Estimated by a model fitted to DFT

According to surrogate r²SCAN+rVV10, orthorhombic SrHfO3(101) on an orthorhombic LaAsTe(001) substrate has a work of separation of 1.4 J/m².
According to surrogate r²SCAN+rVV10, hexagonal NbSi2(10-10) on an orthorhombic Sc2Te3(001) substrate (remark: this method failed a lab check: work of separation) has a work of separation of 1.4 J/m².